## V3PdPt12 (P4/mmm)
ML-r2SCAN meta-GGA results
ρ × λ (best axis): 8.3 ×10⁻¹⁶ Ω m²